Surrogate-model predictions

Calculations on an Y2SiO5(10-1)/BaS(100) stack with estimated r2SCAN+rVV10 yield a work of separation of 1.17 J/m².
Calculations on a Ta2Si(112)/Ni(111) stack with estimated r2SCAN+rVV10 yield a work of separation of 4.7 J/m².